# Learned estimates of DFT results for possibly hypothetical materials

Rb5NbN4Cl2 (#38); ML-r2SCAN meta-GGA; electron effective mass 1.3 electron masses
KPuF5 (C2/c); ML-r2SCAN meta-GGA; electron effective mass 18 electron masses
Ag4HfS4 (I-42m); ML-r²SCAN+rVV10; electron effective mass 0.3 electron masses
Sr2IrO4Br (#5); ML-r²SCAN+U; electron effective mass 6 electron masses
BaSrH2I2 (#99); ML-r2SCAN meta-GGA; electron effective mass 0.5 electron masses
Sb2Te2Se (#62); ML-r²SCAN, over all directions; electron effective mass 0.22 electron masses
C20H15AuN2Sn (#14); ML-r²SCAN+rVV10; electron effective mass 4 electron masses
mercurous molybdate (#14); ML-r²SCAN+rVV10; electron effective mass 0.9 electron masses
ScZn6InP6 (P23); ML-r2SCAN meta-GGA; electron effective mass 0.7 electron masses
Ca2PdH4 (#62); ML-r2SCAN meta-GGA; electron effective mass 0.8 electron masses
Na6HCl5 (#12); ML-r2SCAN meta-GGA; electron effective mass 1.6 electron masses
Mg3Al6SiGe2P12 (#1); ML-r²SCAN+rVV10; electron effective mass 0.5 electron masses
C2H12Br4HgN6 (C2/c); ML-r²SCAN+rVV10; electron effective mass 0.8 electron masses
CaAgBiCl6 (#163); ML-r²SCAN+rVV10; electron effective mass 1.3 electron masses
Tm2Sn2O7 (Fd-3m); ML-r²SCAN+U; electron effective mass 0.3 electron masses
YBi2CrS6 (#146); ML-r2SCAN meta-GGA; electron effective mass 2.0 electron masses
SrLaO(OH)Se (R-3m); ML-r2SCAN meta-GGA; electron effective mass 0.8 electron masses
ZnNiPd2O6 (#14); ML-r²SCAN+U; electron effective mass 2.0 electron masses
Rb3Na2AtO6 (#12); ML-r2SCAN meta-GGA; electron effective mass 0.6 electron masses
Na2MgF4 (P1); ML-r2SCAN meta-GGA; electron effective mass 0.6 electron masses
CdHCl3 (#11); ML-r²SCAN+rVV10; electron effective mass 0.4 electron masses
sodium hexafluoroantimonate(V) (#163); ML-r2SCAN meta-GGA; electron effective mass 0.9 electron masses
titanium pyroarsenate (#34); ML-r²SCAN+rVV10; electron effective mass 2.2 electron masses
SrCuP2O7 (#2); ML-r2SCAN meta-GGA; electron effective mass 27 electron masses